Surrogate-model predictions

R-3m Bi3Se4(0001) on Cmcm ZrSi2(021)
functional: ML-predicted r2SCAN+rVV10
separation work: 0.95 J/m²

P3̄m1 Zr₅Te₆(112̄0)/P4/mmm K₂PdCl₄(001) interface
functional: ML-predicted r2SCAN+rVV10
remark: this method failed a lab check: work of separation
separation work: 1.13 J/m²